compound & symmetry & system & method & remark & result \\
\hline
ordered aeschynite-type YFeWO₆ & - & - & ML-hybrid DFT (HSE06) & - & optical dielectric constant 4.99 \\
Cs4Sc3InAs8S28 & C2 & - & ML-HSEsol & - & predicted VBM–CBM gap 2.85 eV \\
MgTa₂N₄(111) surface & #227 & - & ML-RPBE & - & energy of adsorption of OOH (GGA-RPBE) 2.68 eV \\
Si/Si0.0625Ge0.9375 on Si0.5Ge0.5(110) & - & - & ML-HSE06 + spin-orbit coupling & this method failed a lab check & barrier height for electrons going from Si to Si₀.₀₆₂₅Ge₀.₉₃₇₅ 0.41 eV \\
silicon (111) covered by barium monogermanide & - & - & ML-DFT (r2SCAN) & - & γ_int 0.39 J/m^2 \\
AgNiSbO₃ & #19 & Sr at the Ag position, in the growth that favours it most & ML-r²SCAN with HSE06 band edges & further charges may be stable & defect formation energy at mid-gap 1.75 eV \\
amorphous SiO2/HfO2 with an oxide layer of 50% Nb and 50% V & - & - & ML-DFT (r2SCAN) & a learned potential made the glass; this method failed a lab check; the HfO2 is largely crystalline & ΔV_T -0.267 V \\
KNaSc14Ti2Si18 & P-62m & - & ML-DFT (LDA) & - & bulk modulus B_0 86 GPa \\
Fe₄ZrO₈ & #12 & - & ML-DFT (r2SCAN) & - & static dielectric constant 20.4 \\
Zr₃Pd₃Zn₂ & #193 & - & ML-DFT (r2SCAN) & - & ω_p 2.93 eV \\
Al with Ir in solid solution (400 K) & - & - & ML-DFT (r2SCAN) & - & grain boundary segregation free energy -0.63 eV \\
aluminum & #194 & dilute-limit Si incorporation & ML-DFT (r2SCAN) & - & enthalpy of solution from the pure element 0.67 eV \\
CaNi21In6N7 & R-3 & (21-31) surface & ML-RPBE & - & energy of adsorption of CO (GGA-RPBE) -1.69 eV \\
Rb2PtI3Br & Amm2 & - & ML-r²SCAN+rVV10 & - & electron effective mass m* 0.61 mₑ \\
interface of K₀.₅Ag₀.₅Ta₀.₇₅Nb₀.₂₅O₃ with sodium antimonate on SrTiO₃(001) & - & - & an ML model of a dielectric-dependent hybrid + spin-orbit coupling & this method failed a lab check & barrier height for holes going from K₀.₅Ag₀.₅Ta₀.₇₅Nb₀.₂₅O₃ to NaSbO₃ 1.11 eV \\
Cr₁₄Ni₃Al₄Ga₁₄ & #65 & - & ML-hybrid DFT (HSE06) & - & predicted VBM–CBM gap 0.00 eV \\
Dy₃CuGeSe₇ & #173 & N at the Se position, in the growth that favours it most & ML-r²SCAN with HSE06 band edges & further charges may be stable & defect formation energy at mid-gap 2.24 eV \\
Mn₂Zr₅O₁₂(001) surface & #2 & from the bulk band edges & ML-DFT (r2SCAN) & - & ionization energy 5.58 eV \\
C₇H₇SrNO₆ & #20 & - & ML-r²SCAN+rVV10 & - & bulk modulus B_0 35.0 GPa \\
amorphous Hf64Al33Ta3 oxide & - & - & ML-r²SCAN+rVV10 & a learned potential made the glass & energy of formation ΔE_f -3.56 eV per atom \\
Ba3Ru2P4 & Aem2 & (010) surface & ML-DFT (r2SCAN) & - & surface energy per unit area 0.55 J/m^2 \\
VFe₃Co₄ & #229 & - & ML-DFT (r2SCAN) & - & formation energy from the elements -0.15 eV per atom \\
Ge/In0.0625Ga0.9375P on Ge(001) & - & - & ML-HSE06 + spin-orbit coupling & this method failed a lab check & barrier height for holes going from Ge to In₀.₀₆₂₅Ga₀.₉₃₇₅P 0.77 eV \\
P4/mmm TaRu(101) on I4/m Ba2CaWO6(110) & - & - & ML-r²SCAN+rVV10 with HSE06 band edges & this method failed a lab check & Schottky barrier Φ_n 0.49 eV \\